These calculated values have been blurred a little, so none is exact

Calculations on the point defect Fe_Al in wurtzite aluminium nitride with approximate HSE06 yield a transition level above valence band (+1/0) of 0.68 eV.

With approximate HSE06, we obtain for the La_Hf–C_O complex in orthorhombic HfO2 (hafnium dioxide) (space group #29) a transition level above valence band (-1/-2) of 3.71 eV.